Surrogate-model predictions

Q: What does surrogate DFT-HSE06 give for the $\mathrm{Zr_{Hf}}$–$\mathrm{Na_{Hf}}$ center in monoclinic HfO$_2$ [No. 14] (remark: shallow levels aren't counted)?
A: The (-/3-) charge transition level above the VBM is 1.63 eV.